{"compound": "tetragonal Co35TeRh7W5", "space_group": "P42/nmc, no. 137", "method": "ML-r²SCAN", "universal elastic anisotropy index": 0.79}
{"compound": "rhombohedral KDyO2", "space_group": "R-3m, no. 166", "method": "ML-r²SCAN", "universal elastic anisotropy index": 0.76}
{"compound": "Hf21S8", "space_group": "I4/m", "method": "ML-r²SCAN", "universal elastic anisotropy index": 0.284}
{"compound": "tetragonal La8Mg2SiAg6", "space_group": "P-4m2, no. 115", "method": "ML-r²SCAN", "universal elastic anisotropy index": 0.84}
{"compound": "orthorhombic CaGaAs", "space_group": "Pnma, no. 62", "method": "ML-r²SCAN", "universal elastic anisotropy index": 0.55}
{"compound": "tetragonal Co4NiAl5", "space_group": "P4/mmm, no. 123", "method": "ML-r²SCAN", "universal elastic anisotropy index": 0.49}
{"compound": "LaMnNi2", "space_group": "R-3m", "method": "ML-r²SCAN", "universal elastic anisotropy index": 1.04}
{"compound": "AlRhPt2", "space_group": "R3m", "method": "ML-r²SCAN", "universal elastic anisotropy index": 0.60}
{"compound": "tetragonal La4GdP5", "space_group": "I4/m, no. 87", "method": "ML-r2SCAN+rVV10", "universal elastic anisotropy index": 0.55}
{"compound": "hexagonal SrNiZn4", "space_group": "P-6m2, no. 187", "method": "ML-r²SCAN", "universal elastic anisotropy index": 0.196}
{"compound": "tetragonal Ni9InSi2", "space_group": "P4/mmm, no. 123", "method": "ML-r²SCAN", "universal elastic anisotropy index": 0.47}
{"compound": "PtOS", "space_group": "P21/m", "method": "ML-r2SCAN+rVV10", "universal elastic anisotropy index": 6.6}
{"compound": "tetragonal LaYSb2O8", "space_group": "I-4, no. 82", "method": "ML-r²SCAN", "universal elastic anisotropy index": 2.07}
{"compound": "rhombohedral RbNbGeAu2", "space_group": "R-3, no. 148", "method": "ML-r2SCAN+rVV10", "universal elastic anisotropy index": 1.97}
{"compound": "tetragonal CsSr7Ca14Ag2Te23", "space_group": "P4, no. 75", "method": "ML-r2SCAN+rVV10", "universal elastic anisotropy index": 0.67}
{"compound": "monoclinic Ca16Y2Fe2IrOs2", "space_group": "P21, no. 4", "method": "ML-r²SCAN", "universal elastic anisotropy index": 0.40}
{"compound": "trigonal PrIr2As2", "space_group": "P3221, no. 154", "method": "ML-r²SCAN", "universal elastic anisotropy index": 0.281}
{"compound": "rhombohedral Mo3S4", "space_group": "R-3, no. 148", "method": "ML-r²SCAN", "universal elastic anisotropy index": 2.24}
{"compound": "tetragonal Ce3Fe2C5", "space_group": "I4/mmm, no. 139", "method": "ML-r²SCAN", "universal elastic anisotropy index": 1.58}
{"compound": "triclinic C24H26Ir", "space_group": "P-1, no. 2", "method": "ML-r2SCAN+rVV10", "universal elastic anisotropy index": 2.85}
{"compound": "monoclinic NaPb2O4", "space_group": "C2/c, no. 15", "method": "ML-r²SCAN", "universal elastic anisotropy index": 0.79}
{"compound": "monoclinic rhodium diarsenide", "space_group": "P21/c, no. 14", "method": "ML-r²SCAN", "universal elastic anisotropy index": 0.49}
{"compound": "hexagonal CaScIn6", "space_group": "P-6m2, no. 187", "method": "ML-r²SCAN", "universal elastic anisotropy index": 0.37}
{"compound": "orthorhombic Ba2MgTa4Si4O21", "space_group": "Cmcm, no. 63", "method": "ML-r²SCAN", "universal elastic anisotropy index": 0.45}
{"compound": "tetragonal Sc5NP4", "space_group": "I4/m, no. 87", "method": "ML-r²SCAN", "universal elastic anisotropy index": 0.31}
{"compound": "CoH3", "space_group": "Pnnm", "method": "ML-r²SCAN", "universal elastic anisotropy index": 0.272}
{"compound": "triclinic Zr12Co2SiB2Ir4", "space_group": "P1, no. 1", "method": "ML-r²SCAN", "universal elastic anisotropy index": 0.31}
{"compound": "rhombohedral Fe3Al7O13Cl", "space_group": "R3c, no. 161", "method": "ML-r2SCAN+U", "universal elastic anisotropy index": 0.31}
{"compound": "triclinic Sr7CaMn4Sb7As", "space_group": "P-1, no. 2", "method": "ML-r2SCAN+rVV10", "universal elastic anisotropy index": 0.38}
{"compound": "monoclinic Na2In2Se7", "space_group": "C2/c, no. 15", "method": "ML-r²SCAN", "universal elastic anisotropy index": 1.18}
{"compound": "In3N", "space_group": "Imm2", "method": "ML-r²SCAN", "universal elastic anisotropy index": 1.98}
{"compound": "orthorhombic La2PtSi3", "space_group": "Fmmm, no. 69", "method": "ML-r²SCAN", "universal elastic anisotropy index": 0.182}